The numbers that follow are not calculations or measurements: all are machine-learned estimates of what the specified method would give. Some random noise has been added.

With the surrogate r2SCAN meta-GGA functional, the interface segregation energy (referenced to the dopant inside the semiconductor, negative if the best interface site attracts it) for substitutional Al on the Si site at the boundary between SiGe(110) and a film of NiSi (remark: an idealized interface) works out to -1.0 eV.
If you need the association energy (neutral defects, isolated defects minus complex) for a scandium–silicon defect pair (Sc_i–Si_O) in hexagonal La2O3 (P-3m1), surrogate HSE06 hybrid DFT gives 2.7 eV.
Surrogate HSE06 hybrid DFT complex binding energy (positive = bound) for neutral defects for a pair made of the B self-interstitial and a substitutional Zn impurity at the B site in hexagonal BN: 7.51 eV.
For Al(001) on Ti-ended TiB2(0001) (aluminium diboride type) with S at a dose of 9.5e14 cm^-2 where the two meet (remark: not checked against measurements), the relaxed film-substrate work of separation at the surrogate r2SCAN meta-GGA level of theory is about 0.9 J/m².
For an overlayer of Au(111) on Ni2Si(210) (Co2Si type) with Zr at a dose of 9.7e14 cm^-2 at the buried interface (remark: not checked against measurements), we find the surrogate r2SCAN meta-GGA relaxed separation energy per unit area to be 3.6 J/m².
The predicted relaxed adhesion energy (work per area to split the interface, minimized over which surface keeps the impurity) for NiAl(110) bonded to WSi2(001) (molybdenum disilicide type) with N at 0.14 monolayer coverage in between (remark: this method has passed no lab check, and failed one on pairs that react), using surrogate r2SCAN+rVV10, is about 2.94 J/m².
Surrogate HSE06 hybrid DFT binding energy Eb (positive = bound) for neutral pair from neutral constituents for a Te_Si-N_Si pair in diamond cubic Si (Fd3̄m): 2.5 eV.
Method: surrogate r2SCAN meta-GGA; property: interface segregation energy; structure: the C_i defect at the interface that Si(100) forms with Ti2AlN (remark: an idealized interface); value: -2.9 eV.
The surrogate HSE06 hybrid DFT Eb (positive if bound) for neutral defects for the Cl_Ge–Ruᵢ complex in diamond-cubic germanium is 2.3 eV.
With exchange and correlation described by surrogate HSE06 hybrid DFT, the E_b (neutral pair from neutral constituents, positive means attraction) for a defect pair of a vanadium-for-Ge substitution and an As-for-Si substitution in zinc-blende SiGe (an ordered alloy) is 1.24 eV.
The surrogate r2SCAN meta-GGA prediction for the interface segregation energy (lowest-energy interface site minus semiconductor bulk site) of the B-on-Si substitution sitting between the ErAu film and the Si(111) surface (remark: an idealized interface) is -0.8 eV.
Checked the surrogate HSE06 hybrid DFT total complex binding energy (summed formation energies of the neutral constituents minus that of the neutral cluster) for a vacancy whose nearest neighbours include two N and one C in diamond-cubic Ge (Fd-3m) and got 3.4 eV.
With the surrogate r2SCAN meta-GGA functional, the energy of segregation (dopant at the optimal interface site minus dopant in the semiconductor) for the B interstitial placed at the LaCu2-on-Si(100) interface (remark: an idealized interface) works out to -4.17 eV.
In the surrogate HSE06 hybrid DFT description of Si_C–Al_C in diamond (C), the E_bind (neutral defects, positive if bound) is about 0.2 eV.
What does surrogate HSE06 hybrid DFT give for the total cluster binding energy of a dopant-vacancy complex of composition Sb3V in diamond cubic Si (Fd-3m) (remark: all defects neutral)? about 4.9 eV.
Surrogate r2SCAN meta-GGA segregation energy (final minus initial energy as the dopant leaves the semiconductor interior for the best interface site) for Al at an interstitial site at the interface of V3Ge on Si(111) (remark: an idealized interface): about -2.9 eV.
